Machine-learning estimates (not first-principles results)

[ML-r²SCAN] ZrPdZnAl [F-43m]: shear modulus = 33 GPa